# Machine-learning estimates for possibly hypothetical materials

amorphous Si73Sc22La5 oxide; ML-r2SCAN (remark: a learned potential made the glass); formation energy E<sub>f</sub> -3.10 eV per atom
amorphous Ge97Th3 oxide; ML-r2SCAN (remark: a learned potential made the glass); formation energy E<sub>f</sub> -2.14 eV per atom